Compound  Space group  System  Method  Remark  (0/1+) charge transition level above the VBM [eV]
orthorhombic ZnAl2As2Te  Pmn2_1  arsenic-site vacancy  ML-HSE06  further charges may be stable  1.02
Zn3SeS2  Fdd2  S on Zn's site  ML-r2SCAN+rVV10 with HSE06 band edges  further charges may be stable  0.60
orthorhombic BiInS3  Pnma  fluorine-for-sulfur substitution  ML-r2SCAN+rVV10 with HSE06 band edges  further charges may be stable  2.18
tetragonal Cu2CdSiS4  I-42m  zinc-for-copper substitution  ML-HSE06  further charges may be stable  2.23